Values estimated by a neural network for known or invented materials

Within ML-r²SCAN with HSE06 band edges, CaGe2 on 3C-SiC(110) (remark: this method failed a lab check) is found to have an n-type Schottky barrier height of 0.71 eV. Si (111) contacted by NbIr, with interfacial Sr was studied in ML-r²SCAN with HSE06 band edges (remark: this method failed a lab check), where its n-type Schottky barrier height equals 0.46 eV. Within ML-r²SCAN with HSE06 band edges, Sb on H-terminated diamond(001) (remark: this method failed a lab check) is found to have an n-type Schottky barrier height of 4.91 eV. Pd2Ga on GaAs(001) was studied in ML-r²SCAN with HSE06 band edges (remark: this method failed a lab check), where its n-type Schottky barrier height equals 0.77 eV. SiGe (001) contacted by Os was studied in ML-r²SCAN with HSE06 band edges (remark: this method failed a lab check), where its n-type Schottky barrier height equals 0.66 eV. Within ML-r²SCAN with HSE06 band edges, AlGaN2 (0001) contacted by LuSi (remark: this method failed a lab check) is found to have an n-type Schottky barrier height of 0.95 eV. TiAl3 on Si(001), with segregated As was studied in ML-r²SCAN with HSE06 band edges (remark: this method failed a lab check), where its n-type Schottky barrier height equals 0.26 eV. β-Ga2O3 (010) contacted by PdZn was studied in ML-r²SCAN with HSE06 band edges (remark: this method failed a lab check), where its n-type Schottky barrier height equals 0.93 eV. AlN (10-10) contacted by Gd3Si5 was studied in ML-r²SCAN with HSE06 band edges (remark: this method failed a lab check; 4f levels left out), where its n-type Schottky barrier height equals 2.40 eV. Within ML-r²SCAN with HSE06 band edges, InAlAs2 (001) contacted by HfN (remark: this method failed a lab check) is found to have an n-type Schottky barrier height of 0.64 eV. Within ML-r²SCAN with HSE06 band edges, Ga2AsSb (001) contacted by FeAl (remark: this method failed a lab check) is found to have an n-type Schottky barrier height of 0.03 eV. Zr3Ir on InGaP2(001) was studied in ML-r²SCAN with HSE06 band edges (remark: this method failed a lab check), where its n-type Schottky barrier height equals 0.67 eV. Within ML-r²SCAN with HSE06 band edges, Si (001) contacted by EuSi2, with interfacial As (remark: this method failed a lab check) is found to have an n-type Schottky barrier height of 0.42 eV. Ir2P on InAlP2(001) was studied in ML-r²SCAN with HSE06 band edges (remark: this method failed a lab check), where its n-type Schottky barrier height equals 1.08 eV. Within ML-r²SCAN with HSE06 band edges, 3C-SiC (110) contacted by Ag3Sn (remark: this method failed a lab check) is found to have an n-type Schottky barrier height of 0.60 eV. Within ML-r²SCAN with HSE06 band edges, Ge (001) contacted by ZrCr2 (remark: this method failed a lab check) is found to have an n-type Schottky barrier height of 0.45 eV.